Estimates, from a fitted model

Columns: ML-estimated melting point [K]; ML-estimated volume per atom [Å³ per atom]; ML-estimated modulus of rigidity [GPa]
Rh2NiBi | 1361 15.2 50
ZrHg$_{2}$ | 1293 21 43
Br$_{6}$GdRb$_{3}$ | 977 39 6.6
DyS$_{0.99}$O$_{0.0051}$N$_{0.0009}$ | 2552 21 51
Fe$_{2}$SnPt | 1462 14.9 47
SrSn3F8 | 720 17.2 14
Ca$_{2}$P$_{3}$ | 1504 22 39
Sc$_{5}$S$_{2}$ | 1878 20 44
Y$_{3}$Ga$_{2}$ | 1517 26 34
Ni$_{3}$VS$_{4}$ | 1282 15.8 36
CuI$_{2}$ | 649 32 9
Tb2Ti2S7 | 1539 19.8 41
EuY$_{3}$I$_{12}$ | 994 42 7.6
Rb$_{9}$Be$_{5}$B$_{4}$H$_{31}$ | 827 14.0 11
AlCr$_{3}$ | 1850 12.6 90
Rb$_{3}$AuI$_{6}$ | 662 44 5.0